Machine-learning estimates, not calculations

compound & system & method & migration energy [eV] \\
\hline
Ga2O3 & interstitially diffusing W [+4], β-phase & estimated HSE06 & 1.43 \\